ReB2/c-BN (001) metal-semiconductor junction; ML-r2SCAN meta-GGA; energy per unit interface area 4.9 J/m²
TaRh3/Si (100) metal-semiconductor junction, with F segregation; ML-r2SCAN meta-GGA; energy per unit interface area -1.2 J/m²
GdSi on InAlP2(110); ML-r2SCAN meta-GGA; energy per unit interface area -0.4 J/m²
WB2/Ge (110) metal-semiconductor junction; ML-r2SCAN meta-GGA; energy per unit interface area 1.7 J/m²
MgAg/AlGaSb2 (001) metal-semiconductor junction; ML-r2SCAN meta-GGA; energy per unit interface area 0.4 J/m²
Ir2Si on Ga2AsSb(001); ML-r2SCAN meta-GGA; energy per unit interface area 0.8 J/m²
YC2/BeTe (110) metal-semiconductor junction; ML-r2SCAN meta-GGA; energy per unit interface area -0.5 J/m²
Lu5Si3 on AlN(000-1); ML-r2SCAN meta-GGA; energy per unit interface area 1.6 J/m²
ScB12/β-Ga2O3 (-201) metal-semiconductor junction; ML-r2SCAN meta-GGA; energy per unit interface area -1.2 J/m²
InBi/Ga2AsP (110) metal-semiconductor junction; ML-r2SCAN meta-GGA; energy per unit interface area 0.6 J/m²
Cu2Sb/AlN (000-1) metal-semiconductor junction; ML-r2SCAN meta-GGA; energy per unit interface area 1.9 J/m²
NiSb2/H-terminated diamond (111) metal-semiconductor junction; ML-r2SCAN meta-GGA; energy per unit interface area -0.4 J/m²